These calculated values have been blurred a little, so none is exact.

In approximate HSE06, the barrier height for holes going from In0.5Ga0.5As to InP associated with the interface between In0.5Ga0.5As and the InP(001) substrate is 0.4 eV.
Note on wide sample 6 of the As-doped a-Ti0.50(Si,Ge)0.50/Si0.5Ge0.5 contact stack (dopant on Ge site 24 of the film, coordination shell of 7 Ti): energy of segregation from the bulk with approximate r2SCAN (VASP, relaxed, k points: 3) is -1.54 eV.
Density functional theory with approximate r²SCAN puts the upper-bound migration energy E_m parallel to the (1 0 0) plane for C migration by the interstitial mechanism in YF3 (Pnma, orthorhombic, charge -2, unpaired electrons: 2) at 0.95 eV.
For the (3+/2+) thermodynamic transition level below the conduction band edge for Ge on Y's site next to Si on Y's site in cubic Y2O3 (Ia-3), the approximate HSE06 value is 5.31 eV.
Estimated (1+/0) thermodynamic transition level above the valence band edge for Ga on Si's site next to interstitial Cr in diamond cubic Si (Fd-3m) (approximate HSE06): 0.15 eV.
Entry for the (O_i + P_Si) complex in silicon-I: approximate HSE06 binding energy of the complex (P_Si^{1+} + O_i^{0} ⇌ (P_Si–O_i)^{1+}, energy cost of separating the pair) = 0.48 eV.
The approximate r2SCAN+rVV10 with HSE06 band edges prediction for the barrier height for holes going from PtTe2 to antimonene of an antimonene/PtTe2 van der Waals heterostructure (remark: this method failed a lab check: barrier for holes) is about 0.72 eV.
